A neutral selenium vacancy defect (Vac<sub>Se</sub>) in S<sub>2</sub>Se<sub>3</sub> [R-3m] (Se-rich) was studied in ML-r2SCAN+rVV10, where its formation energy equals 0.28 eV.
Within ML-DFT-r2SCAN, a neutral oxygen vacancy defect (Vac<sub>O</sub>) in LiPO<sub>3</sub> [R3c] (O-rich) is found to have a formation energy of 4.30 eV.
A neutral oxygen vacancy defect (Vac<sub>O</sub>) in silver palladium oxide Ag<sub>2</sub>Pd<sub>2</sub>O<sub>7</sub> [Fd-3m] (O-rich) was studied in ML-DFT-PBEsol, where its formation energy equals 0.52 eV.
A neutral gallium vacancy defect (Vac<sub>Ga</sub>) in ZnGa<sub>5</sub> intermetallic [Cmmm] (Ga-rich) was studied in ML-DFT-r2SCAN, where its formation energy equals -0.15 eV.
Within ML-r2SCAN+rVV10, a neutral As vacancy in CdSnAs2 [I-42d] (As-rich) is found to have a formation energy of 1.78 eV.
Within ML-DFT-r2SCAN, a neutral oxygen vacancy defect (Vac<sub>O</sub>) in CeBiHf<sub>6</sub>Si<sub>8</sub>O<sub>32</sub> [I-4] (O-rich) is found to have a formation energy of 1.70 eV.
Within ML-DFT-r2SCAN, a neutral O vacancy in C4H7NO4 [P21] (O-rich) is found to have a formation energy of 2.93 eV.
A neutral oxygen vacancy defect (Vac<sub>O</sub>) in strontium oxide SrO [P4/nmm] (O-rich) was studied in ML-DFT-r2SCAN, where its formation energy equals 6.57 eV.